Machine-learning estimates, not calculations

{"compound": "litharge-type SnO", "system": "K at a site normally held by Sn and substitutional I on the O site on neighbouring sites", "method": "ML-estimated HSE06", "binding energy in the neutral charge state [eV]": 1.11}
{"compound": "silicon", "system": "Ta_i^+2", "method": "estimated r2SCAN", "activation energy for migration [eV]": 2.37}
{"compound": "ZnTe", "space_group": "F-43m", "system": "nearest-neighbour pair of Cl on the Te sublattice and Al occupying one Zn site", "method": "ML-estimated HSE06", "remark": "shallow levels aren't counted", "+2/0 charge-state transition energy above the VBM [eV]": 1.31}
{"compound": "germanium", "system": "substitutional P on the Ge sublattice beside F replacing a Ge atom", "method": "surrogate HSE06", "complex binding energy for total charge 0 [eV]": 1.27}
{"compound": "monoclinic ZrO2", "system": "substitutional C on the Zr site in the first coordination shell of C on the Zr sublattice", "method": "ML-estimated HSE06", "pair binding energy (C_Zr(+1) + C_Zr(+2) → C_Zr–C_Zr(+3)) [eV]": 1.68}
{"compound": "wurtzite GaN", "space_group": "P63mc", "system": "first-neighbour pair formed by the Ga monovacancy and Cl at a site normally held by N", "method": "ML-HSE06", "binding energy of the complex formed via Cl_N(+2) + v_Ga(-2) → Cl_N–v_Ga(0) [eV]": 4.05}
{"compound": "rutile GeO2", "system": "complex of a single Si atom replacing Ge and Al occupying one Ge site at nearest-neighbour separation", "method": "ML-HSE06", "binding energy (positive if they attract) (Fermi level at the valence band's top) [eV]": 0.14}
{"compound": "CaF2", "space_group": "Fm-3m", "system": "Se at a F site next to a H interstitial", "method": "ML-HSE06", "binding energy for E_F pinned at the conduction band's bottom [eV]": -0.22}
{"compound": "bulk 2H-WS2", "system": "complex of substitutional F on the S sublattice and a F interstitial", "method": "surrogate HSE06", "binding energy for all-neutral constituents [eV]": 2.06}
{"compound": "zinc-blende InP", "system": "substitutional Ga on the P sublattice paired with Si replacing an In atom", "method": "surrogate HSE06", "remark": "shallow levels aren't counted", "location of ε(0/-1) above the valence band edge [eV]": 0.85}
{"compound": "h-BN", "space_group": "P63/mmc", "system": "substitutional Zn on the B sublattice beside O substituting for N", "method": "surrogate HSE06", "remark": "shallow levels aren't counted", "CBM-referenced depth of ε(+1/0) [eV]": 5.17}
{"compound": "rutile SnO2", "system": "substitutional Be on the Sn site with H at an interstitial site as its nearest neighbour", "method": "estimated HSE06", "remark": "shallow levels aren't counted", "position of the +2/+1 level above the VBM [eV]": 0.03}